Estimates, from a fitted model

The ML-estimated electronic permittivity of the magnesium manganese hydride Mg₀.₀₆Mn₀.₉₄H₄ (room temperature) is 5.6. The ML-estimated E_g of Rb₂AgBiBr₅.₆I₀.₄ (room temperature) is 2.02 eV. The ML-estimated E_g of FeTeI (room temperature) is 1.70 eV. The ML-estimated volume per atom of BaHfGe₃S₉ (room temperature) is 24.6 Å³. The ML-estimated E_g of the rubidium lithium indium chloride Rb₂LiInCl₆ (room temperature) is 5.04 eV. The ML-estimated highest zone-center phonon frequency of Sc₄B₂.₈₅C₂.₁₅ (room temperature) is 860 cm⁻¹. The ML-estimated thermal conductivity of the indium tin telluride InSnTe₃ (room temperature) is 0.008 W/(cm K). The ML-estimated volume per atom of the calcium terbium zinc oxide CaTb₂ZnO₅ (room temperature) is 13.11 Å³. The ML-estimated elastic constant C33 of the Ag-Mo compound Ag₃Mo₂ [I4/mmm] (room temperature) is 296 gigapascals. The ML-estimated thermal conductivity of cubic perovskite RbSrF₃ (room temperature) is 0.014 W/(cm K). The ML-estimated modulus of rigidity of GeInCu2 (room temperature) is 36.2 GPa. The ML-estimated volume per atom of LaGeNO6 (room temperature) is 12.49 Å³. The ML-estimated bulk modulus B of NCl₃ (room temperature) is 7.9 GPa. The ML-estimated Young's modulus of LaFe4Bi12 (room temperature) is 67 GPa. The ML-estimated electronic permittivity of Ce₄Tb₂CdTe₂O₈ (room temperature) is 6.4. The ML-estimated E_g of Cu2Ge0.62Si0.38S3 (room temperature) is 1.50 eV.